Estimates for ideal, clean interfaces

Formula  Functional  Remark  Result
Cm InGa3N4(010) [wurtzite (11-20)] on Cmcm Ta3N5(110)  ML-predicted r²SCAN+rVV10  -  work of interfacial separation 1.81 J m-2
half-Heusler NbFeSb(110)/cubic InP(110) stack  ML-predicted r²SCAN+rVV10  -  work of interfacial separation 2.47 J m-2
tetragonal Ba₂SnO₄(001)/cubic PbS(110) stack  ML-predicted r²SCAN+rVV10  -  work of interfacial separation 0.54 J m-2
Chevrel-phase Mo₃Te₄(101̄1)/cubic NaF(100) stack  ML-predicted r²SCAN+rVV10  this method failed a lab check: work of separation  work of interfacial separation 0.32 J m-2
rhombohedral Ba₃Nb₂O₈(011̄2)/α-Ge₃N₄(101̄0) stack  ML-predicted r²SCAN+rVV10  -  work of interfacial separation 1.76 J m-2
CsCl-type HoRh(111)/cubic Rb₂S(111) stack  ML-predicted r²SCAN+rVV10  this method failed a lab check: work of separation  work of interfacial separation 0.88 J m-2
hexagonal VB₂(101̄2)/orthorhombic ZnSb(001) stack  ML-predicted r²SCAN+rVV10  this method failed a lab check: work of separation  work of interfacial separation 2.14 J m-2
CaF2-type NiSi₂(110)/cubic Ir(111) stack  ML-predicted r²SCAN+rVV10  -  work of interfacial separation 4.38 J m-2
I4/mcm Zr2Si(101) on I-4 BPO4(100)  ML-predicted r²SCAN+rVV10  this method failed a lab check: work of separation  work of interfacial separation 0.89 J m-2
cubic LaB₆(111)/NaCl-type KI(100) stack  ML-predicted r²SCAN+rVV10  this method failed a lab check: work of separation  work of interfacial separation 0.44 J m-2
cubic SrPd₂(111)/rhombohedral In₆WO₁₂(0001) stack  ML-predicted r²SCAN+rVV10  this method failed a lab check: work of separation  work of interfacial separation 1.38 J m-2
WC-type ZrTe(101̄0)/cubic antiperovskite Na₃OCl(110) stack  ML-predicted r²SCAN+rVV10  this method failed a lab check: work of separation  work of interfacial separation 0.39 J m-2
TiSi₂(111) [Fddd]/chalcopyrite AgAlTe₂(110) stack  ML-predicted r²SCAN+rVV10  this method failed a lab check: work of separation  work of interfacial separation 0.69 J m-2
TiB(101) covered by Hf(0001)  ML-predicted r²SCAN+rVV10  this method has passed no lab check, and failed one on pairs that react  work of separation (WoS) 4.84 J m-2
R-3m MoB2(01-12) on Fm-3m Pt(110)  ML-predicted r²SCAN+rVV10  -  work of interfacial separation 4.34 J m-2
corundum-type Ga₂O₃(0001) covered by La(001)  ML-predicted r²SCAN+rVV10  this method failed a lab check: a work of adhesion's change between two substrates  work of separation (WoS) 2.66 J m-2
monoclinic Pt₃Si(111̄)/L12-ordered CuAu₃(110) stack  ML-predicted r²SCAN+rVV10  -  work of interfacial separation 2.91 J m-2
tetragonal CoSn₂(110)/monoclinic NbAs₂(201̄) stack  ML-predicted r²SCAN+rVV10  -  work of interfacial separation 1.6 J m-2
cubic Fe(110)/hexagonal LaZn₅(112̄1) stack  ML-predicted r²SCAN+rVV10  -  work of interfacial separation 3.15 J m-2
monoclinic Ir₄Si₅(001)/tetragonal Zr₃GeO₈(101) stack  ML-predicted r²SCAN+rVV10  this method failed a lab check: work of separation  work of interfacial separation 2.24 J m-2
MgCu2-type ZrW₂(100)/orthorhombic Cr₃C₂(001) stack  ML-predicted r²SCAN+rVV10  -  work of interfacial separation 5.4 J m-2
R-3m PdCoO2(01-12) on P21/c As2Se3(010)  ML-predicted r²SCAN+rVV10  this method failed a lab check: work of separation  work of interfacial separation 0.6 J m-2
P213 CoSi(110) on Pm-3m YMg(110)  ML-predicted r²SCAN+rVV10  -  work of interfacial separation 2.93 J m-2
tetragonal Hf₂Si(101)/hexagonal Nb₂AlC(0001) stack  ML-predicted r²SCAN+rVV10  -  work of interfacial separation 4.12 J m-2
monoclinic NbAs₂(201̄)/tetragonal CuAl₂(110) stack  ML-predicted r²SCAN+rVV10  -  work of interfacial separation 2.04 J m-2
body-centered cubic Nb(111)/hexagonal ScB₂(101̄1) stack  ML-predicted r²SCAN+rVV10  -  work of interfacial separation 3.64 J m-2
Nb₂C(011̄1) covered by Al₃Sc(111)  ML-predicted r²SCAN+rVV10  this method has passed no lab check, and failed one on pairs that react  work of separation (WoS) 3.07 J m-2
tetragonal KAgO(110)/InSe(0001) [P6₃/mmc] stack  ML-predicted r²SCAN+rVV10  -  work of interfacial separation 0.31 J m-2
orthorhombic LaLuO₃(100)/tetragonal Pb₂ZrTiO₆(100) [perovskite (110)] stack  ML-predicted r²SCAN+rVV10  -  work of interfacial separation 2.73 J m-2
cubic Sr₃SnO(100)/Mn5Si3-type Ti₅Si₃(101̄0) stack  ML-predicted r²SCAN+rVV10  -  work of interfacial separation 1.92 J m-2
orthorhombic TiGe₂(111)/monoclinic Ta₂O₅(111) stack  ML-predicted r²SCAN+rVV10  this method failed a lab check: work of separation  work of interfacial separation 0.7 J m-2
tetragonal W₂B(211)/cubic Co₂MnGa(100) stack  ML-predicted r²SCAN+rVV10  -  work of interfacial separation 5.35 J m-2